Neural-network predictions for materials that may not exist (not first-principles results)

We ran ML-r2SCAN+rVV10 on rhenium(0001) on top of osmium dioxide (101) (remark: this method failed a lab check) and found that its work of separation is 3.39 J/m2.

We ran ML-r2SCAN+rVV10 on iron(110) on top of B-terminated aluminum diboride (0001) (remark: this method failed a lab check) and found that its work of separation is 4.63 J/m2.

When cadmium(0001) on top of lanthanum indate (100) is calculated with ML-r2SCAN+rVV10 (remark: this method failed a lab check), the work of separation is 0.80 J/m2.

We ran ML-r2SCAN+rVV10 on CuPd(110) on top of tantalum carbide (110) (remark: this method failed a lab check) and found that its work of separation is 3.98 J/m2.

When antimony(0001) on top of niobium monoboride (111) is calculated with ML-r2SCAN+rVV10 (remark: this method failed a lab check), the work of separation is 1.45 J/m2.

We ran ML-r2SCAN+rVV10 on Cu3Au(111) on top of ditantalum silicide (101) (remark: this method failed a lab check) and found that its work of separation is 3.52 J/m2.

When sodium(110) on top of lithium fluoride (001) is calculated with ML-r2SCAN+rVV10 (remark: this method failed a lab check), the work of separation is 0.19 J/m2.

When osmium(0001) on top of BaO-terminated barium zirconate (001) is calculated with ML-r2SCAN+rVV10 (remark: this method failed a lab check), the work of separation is 0.77 J/m2.

We ran ML-r2SCAN+rVV10 on platinum(001) on top of ditungsten carbide (101) (remark: this method failed a lab check) and found that its work of separation is 4.72 J/m2.

We ran ML-r2SCAN+rVV10 on silver(001) on top of calcium molybdate (001) (remark: this method failed a lab check) and found that its work of separation is 0.51 J/m2.

When niobium(110) on top of palladium silicide (10−11) is calculated with ML-r2SCAN+rVV10 (remark: this method failed a lab check), the work of separation is 3.58 J/m2.

We ran ML-r2SCAN+rVV10 on antimony(0001) on top of gallium phosphate (01−12) (remark: this method failed a lab check) and found that its work of separation is 0.29 J/m2.

We ran ML-r2SCAN+rVV10 on Co(0001) on HfSiO4(101) (zircon structure) (remark: this method failed a lab check) and found that its work of separation is 1.37 J/m2.

When cobalt(0001) on top of N-terminated ditantalum nitride (−12−11) is calculated with ML-r2SCAN+rVV10 (remark: this method failed a lab check), the work of separation is 3.65 J/m2.

We ran ML-r2SCAN+rVV10 on osmium(0001) on top of zinc fluoride (110) (remark: this method failed a lab check) and found that its work of separation is 0.83 J/m2.

When nickel(111) on top of V-terminated trivanadium silicide (001) is calculated with ML-r2SCAN+rVV10 (remark: this method failed a lab check), the work of separation is 4.57 J/m2.

When Sb(0001) on CaF2(110) (fluorite structure) is calculated with ML-r2SCAN+rVV10 (remark: this method failed a lab check), the work of separation is 0.24 J/m2.

When silver(001) on top of beryllium oxide (10−10) is calculated with ML-r2SCAN+rVV10 (remark: this method failed a lab check), the work of separation is 0.56 J/m2.

We ran ML-r2SCAN+rVV10 on V(110) on SrF2(110) (fluorite structure) (remark: this method failed a lab check) and found that its work of separation is 0.74 J/m2.

When rhodium(111) on top of 4H-structured silicon carbide (10−10) is calculated with ML-r2SCAN+rVV10 (remark: this method failed a lab check), the work of separation is 3.77 J/m2.

We ran ML-r2SCAN+rVV10 on iron(110) on top of W-terminated ditungsten boride (001) (remark: this method failed a lab check) and found that its work of separation is 5.48 J/m2.

When thallium(0001) on top of zinc gallate (001) is calculated with ML-r2SCAN+rVV10 (remark: this method failed a lab check), the work of separation is 0.72 J/m2.

We ran ML-r2SCAN+rVV10 on barium(110) on top of dimolybdenum nitride (001) (remark: this method failed a lab check) and found that its work of separation is 1.73 J/m2.

We ran ML-r2SCAN+rVV10 on titanium nitride (001) on top of Pd-terminated PdCoO2(0001) (remark: this method failed a lab check) and found that its work of separation is 3.55 J/m2.